Within ML-r2SCAN+rVV10, hexagonal Nb4AlC3(0001) on orthorhombic hafnium pentatelluride (010) (remark: this method failed a lab check) is found to have a work of separation (WoS) of 1.8 J/m^2.

Within ML-HSE06, ordered Sn0.25Ge0.75S in Pm, no. 6 is found to have a formation energy per atom of -0.3 eV atom⁻¹.